README: all listed values are machine-learned estimates of what the stated method would give and should not be cited as calculations or measurements. Some random noise has been added.

This section concerns one scandium atom in an interstitial position bound to a vacancy decorated with two Bi on adjacent substitutional sites in silicon-I, whose sequential binding energy (energy with which the preformed neutral cluster holds one further neutral interstitial) in ML-estimated DFT-HSE06 is 2.51 eV.
Q: What is the ML-estimated DFT-HSE06 binding energy (positive if they attract) (between neutral defects) for a substitutional Cu dopant complexed with Ni at an interstitial site in Si? A: about 1.3 eV.
ML-estimated DFT-HSE06 | the Cr_Ge–Mn_Ge pair in zinc blende SiGe (compositionally ordered alloy) | binding energy Eb (neutral defects, energy released on pairing) | 0.47 eV
In ML-estimated DFT-HSE06, the overall binding energy associated with a vacancy decorated with one N and one Ga on adjacent substitutional sites in Si (remark: all defects neutral) is 3.8 eV.
The value we adopt for the ML-estimated DFT-HSE06 interstitial trapping energy (energy before capture minus energy after, neutral charge states throughout) of a single lithium interstitial added to a complex of one vacancy and two Te on adjoining lattice sites in Si-I is about 1.1 eV.
Entry for a monovacancy with two S and two Al substituted in its first shell in Si: ML-estimated DFT-HSE06 full dissociation energy (cost of separating the cluster into a vacancy and individual dopants, all neutral) = 7.3 eV.
When In on Si's site next to interstitial Cr in diamond cubic Si (Fd-3m) is treated with ML-estimated DFT-HSE06, the binding energy (positive if they attract) (between neutral defects) is about 1.5 eV.
The pairing energy (neutral pair from neutral constituents, isolated defects minus complex) that ML-estimated DFT-HSE06 assigns to a nearest-neighbor Ni_Ge–Pd_Si pair in zinc-blende SiGe (F-43m, #216, compositionally ordered alloy) is 0.9 eV.
The binding energy of the complex (isolated defects minus complex) for neutral defects obtained with ML-estimated DFT-HSE06 for Nb on Si's site next to Ta on Si's site in diamond cubic Si (Fd-3m) is 2.6 eV.
For the Eb (neutral pair from neutral constituents, energy released on pairing) for a pair made of an Au atom occupying a Ge lattice site and an interstitial H atom (Au(Ge)–H(i)) in zinc-blende SiGe (compositionally ordered alloy), the ML-estimated DFT-HSE06 value is about 1.6 eV.
Result for diamond-cubic germanium containing the Ru_i defect attached to a single Bi3V defect, ML-estimated DFT-HSE06 level, capture energy (drop in energy on adding one neutral interstitial to the neutral cluster): 1.24 eV.
ML-estimated DFT-HSE06 predicts the interstitial trapping energy for the defect in diamond-cubic germanium (Fd-3m, No. 227) made by adding an extra fluorine atom between lattice sites to a vacancy decorated with four B on adjacent substitutional sites (remark: all defects neutral) to be about 3.2 eV.
ML-estimated DFT-HSE06 puts the pair binding energy (neutral defects, positive if bound) for a pair made of Pd on the Si site and Be on the Si site (PdSi–BeSi) in zinc-blende SiGe (F-43m, no. 216, ordered alloy structure) at 0.40 eV.
ML-estimated DFT-HSE06 predicts the binding energy (positive if they attract) (between neutral defects) for interstitial Hf neighboring a monovacancy (Hf_i–V_Si) in diamond cubic Si (Fd-3m) to be 3.5 eV.
For a tantalum interstitial defect neighboring a substitutional titanium dopant (Ta_i–Ti_Si) in diamond cubic Si (Fd-3m, No. 227), the ML-estimated DFT-HSE06 binding energy (positive if they attract) (between neutral defects) is 1.78 eV.
The ML-estimated DFT-HSE06 data give the pair binding energy for neutral defects (positive if bound) for the Mo_{Si}-Cu_{i} complex in elemental silicon-I as 1.5 eV.
The ML-estimated DFT-HSE06 number for the E<sub>bind</sub> (neutral pair from neutral constituents, > 0 is attractive) of Se on Si's site next to interstitial O in diamond cubic Si (Fd-3m) is about 0.8 eV.
